Task: estimate the ML-r²SCAN result for B8Cu3GeHf3P (P-62m).
Answer: modulus of rigidity 112 GPa